Surrogate-model predictions

1. polar orthorhombic HfO2 (space group Pca21), nearest-neighbor O_i–Nb_Hf pair: surrogate HSE06 E_b (energy released on pairing) for Nb_Hf′ + O_i′′ -> (Nb_Hf–O_i)′′′ 0.09 eV
2. zinc-blende GaP (space group F-43m), In on Ga's site next to a vacancy of P: estimated HSE06 (remark: shallow levels aren't counted) charge-state transition level (-3/-2) referenced to the VBM 2.12 eV
3. orthorhombic Si2N2O (space group Cmc21), nearest-neighbor V_O–O_Si pair: ML-estimated HSE06 E_b (energy released on pairing) for O_Si^• + V_O^× -> (O_Si–V_O)^• 2.65 eV
4. bixbyite In2O3, nearest-neighbor Sr_In–Si_In pair: ML-estimated HSE06 (remark: shallow levels aren't counted) charge-state transition level (+1/+2) referenced to the VBM 0.33 eV